Surrogate-model predictions

| compound | space group | case | functional | remark | result |
|---|---|---|---|---|---|
| diamond cubic Si | Fd-3m | nearest-neighbor pair of interstitial Co and Ba on the Si site | surrogate HSE06 | shallow levels aren't counted | (+1/0) level measured from the valence band maximum 0.66 eV |
| In0.5Ga0.5As, with In and Ga in alternate (001) planes (the real alloy is mostly random) | - | S on As's site next to interstitial Cr | ML-HSE06 | - | fixed-charge binding energy (q = +1) -0.07 eV |
| GaP | F-43m | C_P–V_P pair [-2], zinc-blende | ML-HSE06 | - | long-range migration barrier 2.7 eV |
| bulk 2H-WSe2 | - | 1NN complex of substitutional Fe on the W site with a vacant W site | estimated HSE06 | - | reaction energy gain for Fe_W(0) + v_W(-1) → Fe_W–v_W(-1) 0.41 eV |